A fitted model's guesses for possibly hypothetical materials

[ML-r²SCAN] Ruddlesden–Popper Ba3Sn2O7: ion-clamped dielectric constant (r²SCAN) = 4.07
[ML-r2SCAN+U+rVV10] AlCrUO6 [P-31c, no. 163], (0001) facet: valence band maximum below the vacuum level = 6.90 eV
[ML-r²SCAN] HfPdIn5 [P4/mmm, no. 123]: predicted energy band gap = 0.00 eV
[ML-r²SCAN] La2Te4SO14 [P-1, no. 2]: E_form = -1.90 eV/atom